Rough figures, taken from calculations and perturbed at random.

Going by approximate HSE06, the energy of the highest-lying transition state in which the impurity atom moves for diffusion of oxygen-site chlorine via oxygen vacancies in rhombohedral lithium tantalate (R3c, no. 161, 3+ charge state) (remark: The guest and the vacancy have formal charges of one sign, so they may repel, and be kept together only by the definition) should be 0.1 eV.
In approximate HSE06, the energy of the highest-lying transition state in which the impurity atom moves associated with diffusion of titanium-site tin via titanium vacancies in anatase titanium dioxide (I41/amd, no. 141, 4- charge state) (remark: The r2SCAN search in 96 sites also met a path whose top is at only about 2.1 eV) is 3.04 eV.
Next is diffusion of germanium-site arsenic via germanium vacancies in diamond-cubic germanium (Fd-3m, no. 227, 2- charge state, unpaired electrons: 1) (remark: At the lowest form or the saddle a carrier is only weakly bound, and spreads over much of the supercell; The program warned of excitonic_instability at the lowest form or on the highest hop, so an electronic state may not be the lowest), where approximate r2SCAN puts the energy of the highest-lying transition state in which the impurity atom moves at about 0.3 eV.
When Ga migration by the vacancy mechanism in Al2O3 (R-3c, corundum, on Al's site, paired with a vacancy of Al, charge -3) is treated with approximate HSE06, the energy of the highest-lying transition state in which the impurity atom moves is 2.0 eV.
The approximate r2SCAN number for the energy of the highest-lying transition state in which the impurity atom moves of diffusion of nickel-site niobium via nickel vacancies in fluorite-type nickel disilicide (Fm-3m, no. 225) (remark: The r2SCAN search in 96 sites also met a path whose top is at only about 2.6 eV) is 2.8 eV.
Note that the approximate HSE06 energy of the highest-lying transition state in which the impurity atom moves for F migration by the vacancy mechanism in La2O3 (P-3m1, hexagonal, on O's site, paired with a vacancy of O, charge +1) (remark: At the highest saddle the closed shell isn't the lowest electronic state; In r2SCAN a state with 2 unpaired electrons is lower at the lowest form or the saddle, and no path was calculated in it) is about 1.9 eV.
Our approximate r2SCAN estimate of the energy of the highest-lying transition state in which the impurity atom moves for diffusion of ruthenium-site molybdenum via ruthenium vacancies in hcp ruthenium (P63/mmc, no. 194) is 1.4 eV.
Q: What is the approximate r2SCAN energy of the highest-lying transition state in which the impurity atom moves for diffusion of hafnium-site strontium via hafnium vacancies in polar orthorhombic hafnia (Pca21, no. 29, 6- charge state)? A: about 2.56 eV.
For F migration by the vacancy mechanism in SnO (P4/nmm, tetragonal, on O's site, paired with a vacancy of O, charge +1), the approximate HSE06 energy of the highest-lying transition state in which the impurity atom moves is about 2.00 eV.
For a system consisting of diffusion of cobalt-site ruthenium via cobalt vacancies in hcp cobalt (P63/mmc, no. 194), the approximate r2SCAN energy of the highest-lying transition state in which the impurity atom moves is 0.44 eV.
Method: approximate HSE06; property: energy of the highest-lying transition state in which the impurity atom moves; structure: Mg migration by the vacancy mechanism in Al2O3 (C2/m, θ-phase, on Al's site, paired with a vacancy of Al, charge -4); value: about 2.2 eV.
Note that the approximate HSE06 energy of the highest-lying transition state in which the impurity atom moves for diffusion of aluminum-site germanium via aluminum vacancies in zincblende aluminum arsenide (F-43m, no. 216, 2- charge state) is 2.22 eV.
Turning to diffusion of gallium-site scandium via gallium vacancies in zincblende gallium phosphide (F-43m, no. 216, 3- charge state), the approximate r2SCAN energy of the highest-lying transition state in which the impurity atom moves amounts to about 0.68 eV.
The value we adopt for the approximate HSE06 energy of the highest-lying transition state in which the impurity atom moves of diffusion of zirconium-site germanium via zirconium vacancies in monoclinic zirconium dioxide (P21/c, no. 14, 4- charge state) is about 2.1 eV.
As for diffusion of gold-site vanadium via gold vacancies in fcc gold (Fm-3m, no. 225), the energy of the highest-lying transition state in which the impurity atom moves with approximate r2SCAN comes out at 0.9 eV.
The approximate r2SCAN number for the energy of the highest-lying transition state in which the impurity atom moves of diffusion of platinum-site cobalt via platinum vacancies in fcc platinum (Fm-3m, no. 225) (remark: In r2SCAN the guest polarises the host, so that the supercell has 24 Bohr magnetons at the lowest form, and 20 at the saddle; The program warned of saddle_point at the lowest form or on the highest hop, so an electronic state may not be the lowest) is about 0.99 eV.
Question: For Cl migration by the vacancy mechanism in WS2 (P63/mmc, bulk 2H, on S's site, paired with a vacancy of S, charge +1) (remark: At the highest saddle the closed shell isn't the lowest electronic state), what is the energy of the highest-lying transition state in which the impurity atom moves in approximate r2SCAN? Answer: 3.5 eV.
At the approximate HSE06 level, the energy of the highest-lying transition state in which the impurity atom moves for Cl migration by the vacancy mechanism in Y2O3 (Ia-3, bixbyite, on O's site, paired with a vacancy of O, charge +1) (remark: At the highest saddle the closed shell isn't the lowest electronic state; If the spin changes on the way, to 2 unpaired electrons, the barrier in r2SCAN could be as low as 2.29 eV) is 2.2 eV.
